Rough figures, taken from calculations and perturbed at random.

The approximate HSE result for the binding energy (positive if they attract) (between neutral defects) of the In-F pair (In_Si–F_i) in diamond cubic Si (Fd-3m) is about 1.80 eV.
For the Ag-Ga pair (Ag_Cd–Ga_Cd) in zincblende CdTe (F-43m), the approximate HSE binding energy (positive if they attract) (between neutral defects) is about 1.99 eV.
In the approximate HSE description of B on C's site next to Sn on C's site in C (Fd-3m), the binding energy (positive if they attract) (between neutral defects) is 1.46 eV.
Density functional theory with approximate HSE puts the binding energy (positive if they attract) (between neutral defects) for the B-S pair (B_Ge–S_Ge) in diamond-cubic Ge at about 0.4 eV.
